Properties predicted by machine learning for known or invented materials (not first-principles results).

Crystal	Symmetry	System	Functional	Remark	Acceptor ionization energy (-1/0) [eV]
Cu2MgSiSe2S2	Fmm2	Co on Mg's site	ML-DFT-HSE06	further charges may be stable	1.7
PbS (lead sulphide)	Fm-3m	Tl_Pb center	ML-DFT-HSE06	further charges may be stable	0.0
AlVS4	I222	Ga_S center	ML-DFT-HSE06	further charges may be stable	1.8
AgYS2	R-3m	Vac_Ag center	ML-r2SCAN with HSE06 band edges	further charges may be stable	0.1
Sr7Zr(BiO3)6	R-3	Nb_Zr center	ML-DFT-HSE06	further charges may be stable	3.2
Ba3CO5	I4/mcm	N_O center	ML-DFT-HSE06	further charges may be stable	1.8
RbScO2	R-3m	C_O center	ML-DFT-HSE06	further charges may be stable	3.2
MgHgSn2As4	I-4	Si on As's site	ML-DFT-HSE06	further charges may be stable	0.1
ordered Ga0.75In0.25P	Pmc21	Cr_Ga center	ML-DFT-HSE06	further charges may be stable	0.9
Ba2BiInS5	Cmc21	N_S center	ML-r2SCAN+rVV10 with HSE06 band edges	further charges may be stable	0.5
Ca2BiTaO6	R-3	Sn_Bi center	ML-DD-RSH-CAM	further charges may be stable	2.8
Lu21Al3O32	P4/mmm	Vac_O center	ML-r2SCAN+rVV10 with HSE06 band edges	further charges may be stable	1.6
Zn5Te4S	Imm2	Th on Zn's site	ML-r2SCAN+rVV10 with HSE06 band edges	further charges may be stable	2.0
IrSiS3	C2/m	Vac_S center	ML-DFT-HSE06	further charges may be stable	1.4
CsAs2Se3	Pnma	Cu_Se center	ML-DFT-HSE06	further charges may be stable	1.2
SrMo2O7	P1	Al_Sr center	ML-DFT-HSE06	further charges may be stable	3.9
ScSbTe3	Pnma	Sn_Sb center	ML-r2SCAN+rVV10 with HSE06 band edges	further charges may be stable	0.0
Al3BC3	Imm2	H_i center	ML-DFT-HSE06	further charges may be stable	1.5
Zr2TiGeO8	P2	Cu_i center	ML-DD-RSH-CAM	further charges may be stable	5.1
Ba3(BO3)P	P63/mmc	K_Ba center	ML-r2SCAN with HSE06 band edges	further charges may be stable	0.2
Y3IrO6	R-3	N_O center	ML-r2SCAN with HSE06 band edges	further charges may be stable	0.9
CsYGeS3	P21/m	N_S center	ML-DFT-HSE06	further charges may be stable	0.3
GeTe (germanium monotelluride)	R3m	Sb_Te center	ML-r2SCAN+rVV10 with HSE06 band edges	further charges may be stable	0.0
ScInSe2	R3m	As_Se center	ML-DFT-HSE06	further charges may be stable	0.0
ordered CuIn0.5Ga0.5Se2	I-4	Cu_In center	ML-DFT-HSE06	further charges may be stable	0.1
TaS4	C2/c	F_S center	ML-DFT-HSE06	further charges may be stable	0.4
Zn2TiON2	P63mc	Ti on N's site	ML-r2SCAN with HSE06 band edges	further charges may be stable	2.6
Ca2SiO4 (C2S)	I4/mmm	Li_Ca center	ML-DD-RSH-CAM	further charges may be stable	1.7
Ca3Sc2As4	C2/c	Vac_Ca center	ML-DFT-HSE06	further charges may be stable	0.0
Ag2CdSiS4	Pmn21	N on S's site	ML-DFT-HSE06	further charges may be stable	0.6
ordered In0.25Ga0.75AsS	P-1	Ir_S center	ML-r2SCAN+rVV10 with HSE06 band edges	further charges may be stable	0.7
Sr7Hf(BO3)6	R-3	Si_B center	ML-DFT-HSE06	further charges may be stable	4.6